Neural-network predictions for possibly hypothetical materials (not simulated directly).

Calculations on N(Te) in orthorhombic Al2AuCuTe4 in Pmn21 (under the most favorable growth conditions for the defect) with ML-r2SCAN with HSE06 band edges (remark: further charges may be stable) yield a defect formation enthalpy with the Fermi energy at midgap of 2.69 eV.